Calculated results with some random noise added

crystal; symmetry; system; functional; remark; result
rock-salt magnesium oxide; -; sodium–vacancy defect pair (Na_{Mg}–V_{O}); approximate HSE06; -; donor level (0/+) above Ev 3.73 eV
4H-silicon carbide; P6₃mc, No. 186; carbon–carbon defect pair (Cᵢ–Cᵢ); approximate HSE06; -; double donor level (+/2+) above Ev 0.26 eV
HfZrO₄ (HZO); Pc, No. 7; aluminum–nitrogen defect pair (Al_{Hf}–N_{O}), long-range-ordered alloy; approximate HSE06; -; transition level (+/3+) above Ev 1.93 eV
wurtzite aluminum nitride; P6₃mc, No. 186; zinc–vacancy defect pair (Zn_{Al}–V_{N}); approximate HSE06; -; acceptor level (-/0) above Ev 5.02 eV
hexagonal gallium nitride; -; boron–calcium defect pair (B_{Ga}–Ca_{Ga}); approximate HSE06; -; acceptor level (-/0) above Ev 1.72 eV
diamond cubic silicon; -; tellurium-vacancy complex (Te_{Si}–V_{Si}); approximate HSE06; -; acceptor level (-/0) above Ev 1.23 eV
zinc-blende gallium arsenide; F4̄3m, No. 216; gallium–hydrogen defect pair (Ga_{As}–Hᵢ); approximate HSE06; -; acceptor level (-/0) above Ev 0.35 eV
HfO2; Pca21; Ta on Hf's site next to Y on Hf's site; approximate HSE06; "some electrons of Ta_Hf–Y_Hf(-4) may be the host's own; some electrons of Ta_Hf–Y_Hf(-5) may be the host's own; Ta_Hf–Y_Hf(-5) may not be converged"; transition level (5-/4-) above Ev 5.57 eV
β-gallium oxide; -; beryllium–zinc defect pair (Be_{Ga}–Zn_{Ga}); approximate HSE06; "the host may rearrange around Be_Ga–Zn_Ga(+2); the host may rearrange around Be_Ga–Zn_Ga(+1)"; double donor level (+/2+) above Ev 0.06 eV
alpha-alumina; -; chlorine–magnesium defect pair (Cl_{O}–Mg_{Al}); approximate HSE06; "Cl_O–Mg_Al(-2) has rearranged away from the named sites; the host may rearrange around Cl_O–Mg_Al(-2); at or just beyond a band edge in HSE06"; transition level (2-/0) above Ev 8.35 eV
monoclinic ZrO2; P21/c; Ta on Zr's site next to a vacancy of Zr; approximate HSE06; "the host may rearrange around Ta_Zr–v_Zr(+1); the host may rearrange around Ta_Zr–v_Zr(0)"; donor level (0/+) above Ev 2.03 eV
cubic yttrium oxide; -; hafnium–nitrogen defect pair (Hf_{Y}–N_{O}); approximate HSE06; at or just beyond a band edge in HSE06; double acceptor level (2-/-) above Ev 5.81 eV
rutile germanium dioxide; P4₂/mnm, No. 136; oxygen divacancy (V_{O}–V_{O}); approximate HSE06; v_O–v_O(+4) may not be converged; transition level (2+/4+) above Ev 1.5 eV
diamond (carbon); -; single vacancy (V_{C}); approximate HSE06; -; double acceptor level (2-/-) above Ev 4.74 eV
alpha-quartz silica; -; gallium–sodium defect pair (Ga_{Si}–Naᵢ); approximate HSE06; -; donor level (0/+) above Ev 1.26 eV
β-silicon nitride; -; carbon substitutional on silicon (C_{Si}); approximate HSE06; -; donor level (0/+) above Ev 0.49 eV
zinc-blende indium phosphide; F4̄3m, No. 216; silicon–vacancy defect pair (Si_{In}–V_{P}); approximate HSE06; at or just beyond a band edge in HSE06; acceptor level (-/0) above Ev 1.35 eV
B3 aluminum arsenide; -; aluminum–arsenic divacancy (V_{Al}–V_{As}); approximate HSE06; -; donor level (0/+) above Ev 0.48 eV